Machine-learning estimates for possibly hypothetical materials (not calculations).

ML-r2SCAN run on PdAgMg4 in #187 finished: ħω_p = 6.71 eV
ML-r2SCAN run on V2InSb in #119 finished: ħω_p = 2.08 eV
ML-r2SCAN run on FePd9Sb2 in P4/mmm finished: ħω_p = 2.54 eV
ML-r2SCAN run on Pd8SiAs2 in #12 finished: ħω_p = 4.06 eV
ML-r²SCAN+U run on Ce2I5F2 in #65 finished: ħω_p = 1.05 eV
ML-r2SCAN run on Hf4InGe7 in #119 finished: ħω_p = 2.90 eV
ML-r2SCAN run on SiTaN2 in #123 finished: ħω_p = 7.59 eV
ML-r2SCAN run on LaNiPdZnP in #129 finished: ħω_p = 3.91 eV
ML-r²SCAN+rVV10 run on MgLa6Te8 in Fm-3m finished: ħω_p = 3.17 eV
ML-r2SCAN run on Ti2NbZn6 in P6/mmm finished: ħω_p = 3.23 eV
ML-r2SCAN run on Cr2Pd5Pt5S16 in #216 finished: ħω_p = 1.38 eV
ML-r²SCAN+U run on ZnCu2NiO5 in #123 finished: ħω_p = 1.49 eV
ML-r2SCAN run on Ca2LaSc11 in #160 finished: ħω_p = 1.49 eV
ML-r2SCAN run on La4Pt12Cu in Im-3m finished: ħω_p = 3.51 eV
ML-r2SCAN run on Y3Al3Zn8Co15Bi in #216 finished: ħω_p = 2.20 eV
ML-r2SCAN run on V11Si in #71 finished: ħω_p = 3.51 eV
ML-r2SCAN run on HfNbPt4 in C2/m finished: ħω_p = 4.79 eV
ML-r2SCAN run on ScHf3As4 in #221 finished: ħω_p (r²SCAN) = 5.75 eV
ML-r2SCAN run on Sr3Al7Ag5Pt2Au in C2/m finished: ħω_p = 4.48 eV
ML-r2SCAN run on LaAu2Zn5 in Immm finished: ħω_p = 5.51 eV
ML-r2SCAN run on Fe2PtZn in #74 finished: ħω_p = 5.66 eV
ML-r2SCAN run on TbMo6Se8 Chevrel phase finished: ħω_p = 1.31 eV
ML-r2SCAN run on Y14Ag7Ir16Os in R-3m finished: ħω_p = 2.51 eV
ML-r2SCAN run on Ba3Pt4 in #148 finished: ħω_p = 1.85 eV